These calculated values have been blurred a little, so none is exact

formula & space group & case & method & remark & result \\
\hline
HfZrO4 & Pc & nearest-neighbour pair of substitutional W on the Hf site and the H_i defect, an ordered alloy & approximate HSE06 & some electrons of W_Hf–H_i(-3) may be the host's own; some electrons of W_Hf–H_i(-5) may be the host's own; W_Hf–H_i(-5) may not be converged; the host may rearrange around W_Hf–H_i(-5) & transition level above valence band (-3/-5) 4.98 eV \\
wurtzite BeO & P63mc & vacant O site beside an O vacancy & approximate HSE06 & - & +1/0 level relative to the VBM 3.63 eV \\
monoclinic ZrO2 & - & Si-on-Zr substitution as a nearest neighbour of the Ga-on-Zr substitution & approximate HSE06 & some electrons of Ga_Zr–Si_Zr(-3) may be the host's own; the host may rearrange around Ga_Zr–Si_Zr(-3) & E(-1/-3) − E_VBM 5.5 eV \\
α-quartz SiO2 & - & complex of C in place of one Si atom and Mg substituting for Si & approximate HSE06 & C_Si–Mg_Si can rearrange into a lower defect & -1/-2 level relative to the VBM 3.33 eV \\
CaF2 & Fm-3m & complex of the O_F substitutional defect and the La_Ca substitutional defect at nearest-neighbour separation & approximate HSE06 & the host may rearrange around La_Ca–O_F(+2) & ε(+2/+1) − E_V 1.53 eV \\
hexagonal La2O3 & - & Hf-on-La substitution as a nearest neighbour of an extra O atom between lattice sites & approximate HSE06 & the host may rearrange around Hf_La–O_i(-3) & -1/-3 level, VBM-referenced 5.17 eV \\
α-Al2O3 & - & C on the O sublattice adjacent to the Ge-on-Al substitution & approximate HSE06 & C_O–Ge_Al(+7) can rearrange into a lower defect; C_O–Ge_Al(+7) is lower with its parts further apart; C_O–Ge_Al(+7) may not be converged; C_O–Ge_Al(+5) may not be converged; the host may rearrange around C_O–Ge_Al(+7) & ε(+7/+5) above the valence band maximum -0.02 eV \\
wurtzite GaN & - & As substituting for N and a vacancy left by a missing N atom on neighbouring sites & approximate HSE06 & - & +1/0 charge-state transition energy above the VBM 2.88 eV \\